TlCuScTe3 (P21/m); ML-DFT (r2SCAN); enthalpy of formation: -0.73 eV/atom
N8O16NbSb7F48 (Immm, #71); ML-DFT (r2SCAN); enthalpy of formation: -1.83 eV/atom
Ir3As2 (C2/m, #12); ML-r2SCAN+rVV10; enthalpy of formation: -0.10 eV/atom
U2MnTeO8 (Cmmm, #65); ML-r2SCAN+U; enthalpy of formation: -2.65 eV/atom
Na4P3CS8 (P2, #3); ML-r2SCAN+rVV10; enthalpy of formation: -0.70 eV/atom
Tl6Nb2ScMg3F18 (P-1, #2); ML-r2SCAN+U; enthalpy of formation: -2.94 eV/atom
Pd4Au5 (I4/mmm); ML-DFT (r2SCAN); enthalpy of formation: -0.08 eV/atom
Sr2Cu3PtSi4 (P-4m2); ML-DFT (r2SCAN); enthalpy of formation: -0.47 eV/atom
RhPdVZr3 (Pmma, #51); ML-DFT (r2SCAN); enthalpy of formation: -0.50 eV/atom
SnY3LaTe7 (Fmmm, #69); ML-r2SCAN+rVV10; enthalpy of formation: -1.44 eV/atom
CeVMoSe6 (P1, #1); ML-r2SCAN+rVV10; enthalpy of formation: -1.07 eV/atom
Ga7Si2 (Amm2); ML-DFT (r2SCAN); enthalpy of formation: 0.13 eV/atom